Q: What does ML-r2SCAN+rVV10 give for TaN(11-20) (P-62m)/rhombohedral LiRhO2(0001)?
A: The interface dipole Δ is 3.29 eV.

Task: estimate the ML-r2SCAN+rVV10 result for cubic SiC2N4(110)/cubic RbCl(110).
Answer: interface dipole Δ 0.95 eV

Task: estimate the ML-r2SCAN+rVV10 result for SnSe(010) (Cmcm)/orthorhombic AlInP2(010) [wurtzite (10-10)].
Answer: interface dipole Δ -0.54 eV

Task: estimate the ML-r2SCAN+rVV10 result for P63mc InN(10-10) on Fm-3m NaBr(110), fit 2.
Answer: interface dipole Δ 0.68 eV

Task: estimate the ML-r2SCAN+rVV10 result for monoclinic Lu2SiO5(11-1)/tetragonal CdAs2(100).
Answer: interface dipole Δ -0.75 eV

Q: What does ML-r2SCAN+rVV10 give for orthorhombic BaPd(010)/orthorhombic RuSb2(010), fit 3?
A: The interface dipole Δ is -2.72 eV.

Task: estimate the ML-r2SCAN+rVV10 result for P41212 SiO2(100) on Cmc21 SrZnCl4(010).
Answer: interface dipole Δ 1.13 eV

Task: estimate the ML-r2SCAN+rVV10 result for monoclinic Y2MoO6(010)/chalcopyrite AgInTe2(110).
Answer: interface dipole Δ -0.05 eV

Q: What does ML-r2SCAN+rVV10 give for 1T-PtTe2(0001)/tetragonal AgInSe2(101)?
A: The interface dipole Δ is -0.52 eV.

Q: What does ML-r2SCAN+rVV10 give for P63mc BeO(11-20) on P-3m1 MgO2H2(0001)?
A: The interface dipole Δ is 1.28 eV.

Q: What does ML-r2SCAN+rVV10 give for cubic KBr(100)/cubic SrTiO3(110)?
A: The interface dipole Δ is -0.71 eV.

Task: estimate the ML-r2SCAN+rVV10 result for hexagonal WB2(0001)/orthorhombic InS(101).
Answer: interface dipole Δ 0.40 eV

Q: What does ML-r2SCAN+rVV10 give for P4/nmm PaAs2(001) on Fd-3m Si(110), fit 3?
A: The interface dipole Δ is -0.35 eV.

Q: What does ML-r2SCAN+rVV10 give for Cmcm SnSe(010) on Pm-3m TlCl(100)?
A: The interface dipole Δ is 0.20 eV.

Task: estimate the ML-r2SCAN+rVV10 result for Fm-3m Pt(100) on Ia-3 Sc2O3(110).
Answer: interface dipole Δ 2.14 eV

Q: What does ML-r2SCAN+rVV10 give for cubic Co2MnSi(110)/trigonal GeO2(10-10)?
A: The interface dipole Δ is -1.26 eV.